This document contains no calculations or measurements, only machine-learned estimates of what each named method would give. Some random noise has been added.

In the case of an interstitial Cu atom paired with the W interstitial at nearest-neighbour distance in SiGe (F-43m), the binding energy (separated minus paired, all defects neutral) from ML-HSE06 is 0.4 eV.
The binding energy (cost of moving the two defects far apart, all species neutral) that ML-HSE06 assigns to the Cr-on-Ge substitution with C on the Si sublattice as its nearest neighbour in SiGe (F-43m) is 0.99 eV.
For Si containing an interstitial Fe atom attached to a single Se4V defect, the interstitial binding energy (relative to the existing neutral cluster and a distant neutral interstitial, positive if bound) expected from ML-HSE06 is about 0.5 eV.
Modelling the Ge monovacancy and the Nb_i defect on neighbouring sites in SiGe, ordered as zinc blende (the real alloy is random) with ML-HSE06, one finds that the defect binding energy (pair and separate parts all uncharged, positive means bound) is 2.4 eV.
Note on the Mn_i defect adjacent to the Al_i defect in germanium: complex binding energy (sum of the two neutral formation energies minus that of the neutral pair) with ML-HSE06 is 1.6 eV.
